Estimates from a network trained on simulations for real and hypothetical materials

With ML-r²SCAN, we obtain for the S impurity in Pt at T = 700 K a Gibbs free energy of grain boundary segregation of -1.18 eV.
With ML-HSE06 on a learned potential's paths, we obtain for migration of the O interstitial in Ti₆K₂O₁₃ in C2/m (ion charge: 2, path: the easiest) an activation energy for migration of 1.08 eV.